Task: estimate the ML-r2SCAN+rVV10 result for Sb2SiSe4 (R3m, rhombohedral).
Answer: plasma frequency 0.9 eV

Task: estimate the ML-r2SCAN meta-GGA result for intermetallic TaV4CoRh2 (P-1, triclinic).
Answer: plasma frequency 2.7 eV

Q: What does ML-r2SCAN meta-GGA give for SrPdCu2Ge (strontium palladium copper germanide) (I4mm, tetragonal)?
A: The plasma frequency is 5.1 eV.

Q: What does ML-r2SCAN meta-GGA give for Sr2Pd3N3 (strontium palladium nitride) (Immm, orthorhombic)?
A: The plasma frequency is 2.8 eV.

Q: What does ML-r2SCAN meta-GGA give for BaCoGe3 (barium cobalt germanide) (I4mm, tetragonal)?
A: The plasma frequency is 3.4 eV.

Task: estimate the ML-r2SCAN meta-GGA result for CaCu6Ni4Te4Pt8 (Pmm2, orthorhombic).
Answer: plasma frequency 3.2 eV

Q: What does ML-r2SCAN meta-GGA give for ZrRh (Pm-3m)?
A: The plasma frequency is 7.0 eV.

Task: estimate the ML-r2SCAN meta-GGA result for Al4Co8GaGe3 (aluminum cobalt gallium germanide) (R-3m, rhombohedral).
Answer: plasma frequency 4.7 eV

Q: What does ML-r2SCAN meta-GGA give for intermetallic LiRu16Zn2Al (C2/m, monoclinic)?
A: The plasma frequency is 3.6 eV.

Task: estimate the ML-r2SCAN meta-GGA result for Ta3WGe4 (tantalum tungsten germanide) (Pm, monoclinic).
Answer: plasma frequency 3.2 eV

Q: What does ML-r2SCAN+rVV10 give for Cr6Ge3I5 (C2/m, monoclinic)?
A: The plasma frequency is 1.4 eV.

Task: estimate the ML-r2SCAN, from the Fermi surface result for Y5InTe4 (yttrium indium telluride) (I4/m, tetragonal).
Answer: mean plasma frequency 3.5 eV

Task: estimate the ML-r2SCAN+rVV10 result for Ta8Zn (I4/mmm).
Answer: plasma frequency 4.7 eV

Q: What does ML-r2SCAN meta-GGA give for La6Si5Zn (Immm, orthorhombic)?
A: The plasma frequency is 1.9 eV.

Q: What does ML-r2SCAN meta-GGA give for Hf20ScMn9Ga4Fe2 (P4/mmm, tetragonal)?
A: The plasma frequency is 2.1 eV.

Task: estimate the ML-r2SCAN meta-GGA result for intermetallic Ca2MgZn3Ga (C2/m, monoclinic).
Answer: plasma frequency 4.3 eV

Task: estimate the ML-r2SCAN+rVV10 result for La4PTe3 (Pmmm).
Answer: plasma frequency 3.6 eV

Q: What does ML-r2SCAN meta-GGA give for intermetallic YPaAl3Cu8 (I-4m2, tetragonal)?
A: The plasma frequency is 3.0 eV.

Task: estimate the ML-r2SCAN meta-GGA result for MnCu4Sn (Cmmm).
Answer: plasma frequency 6.0 eV

Q: What does ML-r2SCAN meta-GGA give for La2Zn5Cu14Ni2Ag4 (Fmmm, orthorhombic)?
A: The plasma frequency is 4.1 eV.

Q: What does ML-r2SCAN meta-GGA give for Mg6Co9Mo2Ir3Pt4 (P-3m1)?
A: The plasma frequency is 2.9 eV.

Q: What does ML-r2SCAN meta-GGA give for intermetallic Ca6ZnIn5 (Cmmm, orthorhombic)?
A: The plasma frequency is 5.2 eV.

Q: What does ML-r2SCAN meta-GGA give for intermetallic Ba9In4 (I4/m, tetragonal)?
A: The plasma frequency is 1.3 eV.

Q: What does ML-r2SCAN meta-GGA give for BaFe2AsB2 (P21/m, monoclinic)?
A: The plasma frequency is 1.5 eV.

Task: estimate the ML-r2SCAN meta-GGA result for intermetallic YScCu (P-62m, hexagonal).
Answer: plasma frequency 2.4 eV

Task: estimate the ML-r2SCAN meta-GGA result for intermetallic NbAgGa (P4/nmm, tetragonal).
Answer: plasma frequency 4.6 eV

Q: What does ML-r2SCAN, from the Fermi surface give for dimagnesium stannide (I4/mmm, tetragonal)?
A: The mean plasma frequency is 3.8 eV.

Q: What does ML-r2SCAN, from the Fermi surface give for intermetallic NdNi4Sc2 (P1, triclinic)?
A: The mean plasma frequency is 2.1 eV.

Q: What does ML-r2SCAN meta-GGA give for intermetallic Cu2Pt5Zn (I4/mmm, tetragonal)?
A: The plasma frequency is 4.8 eV.

Task: estimate the ML-r2SCAN meta-GGA result for intermetallic SrCoAgAl3 (Pbcm, orthorhombic).
Answer: plasma frequency 2.6 eV

Task: estimate the ML-r2SCAN meta-GGA result for Au5Rh2 (P63/mmc).
Answer: plasma frequency 4.6 eV

Task: estimate the ML-r2SCAN meta-GGA result for intermetallic Ba2Ca3Au2 (C2/m, monoclinic).
Answer: plasma frequency 2.4 eV